Surrogate-model predictions for possibly hypothetical materials (not first-principles results)

ML-r2SCAN+U+rVV10 and HSE06 predicts that CdI2-type Br2Co has a highest polar longitudinal optical phonon frequency of 229 cm-1.

ML-r²SCAN gives rhombohedral GaO6TlZn3 (R3m) a highest polar longitudinal optical phonon frequency of 635 cm-1.

ML-r2SCAN and r2SCAN+rVV10 predicts that triclinic H9Mn2N4NaO3S (P-1) has a highest polar longitudinal optical phonon frequency of 3768 cm-1.

ML-r2SCAN+rVV10 and r2SCAN predicts that CuHg2SrAs4 (C2/m) has a highest polar longitudinal optical phonon frequency of 256 cm-1.

ML-r2SCAN+U and HSE06 predicts that cubic AsB4Ga2IrO12 (P2_13) has a highest polar longitudinal optical phonon frequency of 1456 cm-1.

ML-r²SCAN gives monoclinic HoKO12P4 (C2/c) a highest polar longitudinal optical phonon frequency of 1353 cm-1.

ML-r2SCAN and r2SCAN+rVV10 predicts that Ca3Sb2Te2S4 (R-3m) has a highest polar longitudinal optical phonon frequency of 321 cm-1.

ML-r²SCAN predicts that LaAsWO7 (P21) has a highest polar longitudinal optical phonon frequency of 1000 cm-1.

ML-r²SCAN predicts that CaZr(SeO4)3 (R3c) has a highest polar longitudinal optical phonon frequency of 1023 cm-1.

ML-r2SCAN+U and HSE06 gives triclinic Br12CoF2Mg8O2 (P-1) a highest polar longitudinal optical phonon frequency of 596 cm-1.

ML-r2SCAN and r2SCAN+rVV10 gives hexagonal KO12Pb5Sc (P-6m2) a highest polar longitudinal optical phonon frequency of 657 cm-1.

ML-r2SCAN+rVV10 and r2SCAN gives Cs12BeNi2B2Sb8 (Cmc21) a highest polar longitudinal optical phonon frequency of 799 cm-1.

ML-r2SCAN+U and HSE06 gives orthorhombic CrInO5Sr2 (Imma) a highest polar longitudinal optical phonon frequency of 742 cm-1.

ML-r2SCAN and r2SCAN+rVV10 predicts that RbTlS2 (R-3m) has a highest polar longitudinal optical phonon frequency of 263 cm-1.

ML-r²SCAN gives rhombohedral Cd3MoO3Se3 (R3) a highest polar longitudinal optical phonon frequency of 823 cm-1.

ML-r2SCAN+rVV10 and r2SCAN predicts that orthorhombic CCuNS (Pnma) has a highest polar longitudinal optical phonon frequency of 2199 cm-1.